## monoclinic Ti$_{3}$CO$_{3}$ in C2/m, monoclinic
ML-optB86b-vdW results
predicted band gap: 0.00 eV

## orthorhombic RuOs$_{2}$NiGa$_{3}$O$_{9}$ in C222, orthorhombic
ML-DFT (r2SCAN) results
predicted band gap: 0.07 eV

## orthorhombic Ho$_{2}$Y$_{7}$GeB$_{3}$C$_{2}$ in Pmm2, orthorhombic
ML-DFT-LDA results
remark: 4f levels left out
predicted band gap: 0.00 eV

## Ti3In5 in P21/m
ML-DFT (r2SCAN) results
predicted band gap: 0.00 eV

## monoclinic Rh$_{2}$GaNa$_{3}$O$_{6}$ in C2/m, monoclinic
ML-DFT (r2SCAN) results
predicted band gap: 2.13 eV

## cubic Zn$_{4}$MgGe in F$\bar{4}$3m, cubic
ML-DFT (r2SCAN) results
predicted band gap: 0.00 eV

## tetragonal In$_{4}$Cr$_{3}$Al$_{8}$YLa$_{2}$ in I4/m, tetragonal
ML-DFT (r2SCAN) results
predicted band gap: 0.00 eV

## hexagonal Sn$_{2}$Ca in P6$_{3}$/mmc, hexagonal
ML-r²SCAN+rVV10 results
predicted band gap: 0.00 eV

## monoclinic Np$_{3}$NiTl$_{2}$O$_{12}$ in C2/m, monoclinic
ML-DFT (r2SCAN) results
predicted band gap: 0.86 eV

## triclinic Zn$_{4}$ZrBa$_{3}$Ge$_{2}$O$_{13}$ in P1, triclinic
ML-r²SCAN+U results
predicted band gap: 3.45 eV

## trigonal Pd$_{2}$Os$_{3}$Mo in P$\bar{3}$m1, trigonal
ML-r²SCAN+rVV10 results
predicted band gap: 0.00 eV

## tetragonal Ag$_{4}$RhLa$_{5}$ in P4/mmm, tetragonal
ML-DFT (r2SCAN) results
predicted band gap: 0.00 eV

## CdSnTeAs2 in F-43m
ML-r²SCAN+rVV10 results
predicted band gap: 0.00 eV

## trigonal AlCo$_{3}$Ho$_{2}$ in P$\bar{3}$m1, trigonal
ML-DFT (r2SCAN) results
remark: 4f levels left out
predicted band gap: 0.00 eV

## triclinic C$_{14}$H$_{14}$IN$_{3}$O$_{2}$ in P$\bar{1}$, triclinic
ML-r²SCAN+rVV10 results
predicted band gap: 2.59 eV

## orthorhombic MnTlCs$_{2}$Br$_{6}$ in Imm2, orthorhombic
ML-r²SCAN+U results
predicted band gap: 0.00 eV

## LaIrGe2 in Cmcm
ML-DFT (r2SCAN) results
predicted band gap: 0.00 eV

## orthorhombic N$_{8}$O$_{16}$NbSb$_{7}$F$_{48}$ in Immm, orthorhombic
ML-optB86b-vdW results
predicted band gap: 3.46 eV

## orthorhombic Na$_{2}$PbO$_{2}$ (sodium plumbite) in Pbcn, orthorhombic
ML-DFT (r2SCAN) results
predicted band gap: 2.78 eV

## rhombohedral Y$_{2}$H$_{4}$Se in R$\bar{3}$m, rhombohedral
ML-DFT (r2SCAN) results
predicted band gap: 1.55 eV

## monoclinic Zr$_{5}$C$_{2}$ in C2/m, monoclinic
ML-r²SCAN+rVV10 results
predicted band gap: 0.00 eV

## H2BOF3 in P21/c
ML-DFT (r2SCAN) results
predicted band gap: 7.71 eV

## orthorhombic Pt$_{12}$MoV$_{3}$Ta$_{2}$ in Cmmm, orthorhombic
ML-DFT (PBEsol) results
predicted band gap: 0.00 eV

## monoclinic Sr$_{2}$MgAl$_{15}$SiNi$_{4}$ in C2, monoclinic
ML-DFT (r2SCAN) results
predicted band gap: 0.00 eV